Neural-network predictions (not first-principles results)

* Ca2 Ge1 P3 Pd4 (P-4m2): ML-r²SCAN abs. cross section per particle volume (small sphere in water, 700–1350 nm) 5.5 μm²/μm³
* tetragonal CaO2(001)/trigonal SrZn2As2(10-11) junction: ML-r2SCAN+rVV10 dipole-induced potential shift at the interface -0.3 eV